Read every value below as a machine-learned estimate of what the stated method would give, not as a calculation or measurement. Some random noise has been added.

The ML-estimated hybrid DFT (HSE06) data give the pairing energy (neutral defects, energy cost of separating the pair) for the complex formed by substitutional lanthanum on the germanium site and gold in an interstitial position in zinc-blende SiGe (alloy in an ordered configuration) as 2.3 eV.
For one Se atom in place of a host Si atom sitting between the Mo₃Ge film and the SiGe(110) surface (remark: an idealized interface), the dopant segregation energy expected from ML-estimated DFT (r2SCAN) is -2.3 eV.
Property: energy of segregation (dopant at the optimal interface site minus dopant in the semiconductor); system: a single F interstitial at an interface site in the CaPb₃/Si(001) stack (remark: an idealized interface); ML-estimated DFT (r2SCAN) value: -3.1 eV.
What does ML-estimated DFT (r2SCAN) give for the segregation energy per atom (most stable interface position minus a position inside the semiconductor) of AuCu₃ (relaxed from COD 9013496) on Si(001) with an interstitial Pt atom at the interface (remark: an idealized interface)? about -1.0 eV.
Within the ML-estimated DFT (r2SCAN) approximation, the relaxed work of adhesion for a film of Co(0001) on N-terminated MoN(11-20) (δ-MoN type) with O impurities at 1.3e15 cm⁻² at the interface (remark: not checked against measurements) takes the value about 0.3 J m-2.
In ML-estimated hybrid DFT (HSE06), the binding energy (neutral pair from neutral constituents, positive means attraction) associated with Se on As's site next to interstitial B in zinc-blende AlAs (F-43m) is about 0.8 eV.
Within the ML-estimated DFT (r2SCAN) approximation, the segregation energy per dopant atom for Sb on a host lattice site at an interface site in the ZrVSi (relaxed from COD 9008332)/Si(110) stack (remark: an idealized interface) takes the value about -0.70 eV.
In the case of the vacancy-centred BTe3V cluster in diamond cubic silicon (No. 227), the total binding energy (neutral cluster relative to all its separate neutral parts, positive if bound) from ML-estimated hybrid DFT (HSE06) is 9.3 eV.
ML-estimated DFT (r2SCAN) puts the relaxed separation work (lower of the values for leaving the impurity on the film or on the substrate) for the Rh(111)/IrO₂(101) (rutile type) interface after the addition of an amount of B equivalent to 0.27 ML (remark: not checked against measurements) at 2.4 J m-2.
Our ML-estimated hybrid DFT (HSE06) estimate of the binding energy for neutral pair from neutral constituents (positive means attraction) for a Sc interstitial complexed with an Y-on-Ge substitution in zincblende SiGe (modeled as an ordered alloy) is 2.7 eV.
When the vacancy-centred Si4V cluster in diamond-cubic germanium after capturing S at an interstitial site is treated with ML-estimated hybrid DFT (HSE06), the interstitial trapping energy (energy before capture minus energy after, neutral charge states throughout) is about 3.3 eV.
ML-estimated DFT (r2SCAN) | an interstitial Au atom at an interface site in the a-Y₀.₉Hf₀.₁O₁.₅₅/SiGe₃(001) stack (remark: an idealized interface; a learned potential made the glass) | interfacial dopant segregation energy | -2.0 eV
The ML-estimated hybrid DFT (HSE06) functional places the binding energy (positive if they attract) (between neutral defects) for the bismuth–iron complex (Bi$_{As}$–Fe$_{i}$) in CuAu-I ordered In$_{0.5}$Ga$_{0.5}$As (alloy in an ordered configuration) at 0.4 eV.
The value we adopt for the ML-estimated hybrid DFT (HSE06) binding energy E_b for neutral pair from neutral constituents (energy released on pairing) of the (Mo(Si) + Liᵢ) complex in diamond cubic Si (Fd3̄m, #227) is 1.6 eV.
Note that the ML-estimated hybrid DFT (HSE06) pair binding energy (positive = bound) for neutral defects for the Sb_Ge–Sn_Si center in zinc blende Si0.5Ge0.5 (No. 216, an ordered alloy) is 0.4 eV.
The ML-estimated hybrid DFT (HSE06) prediction for the pairing energy (neutral pair from neutral constituents, > 0 is attractive) of the Pt–C complex (Pt(Hf)–C(Hf)) in ordered Hf₀.₅Zr₀.₅O₂ (Pc, no. 7, ordered alloy structure) is 0.1 eV.
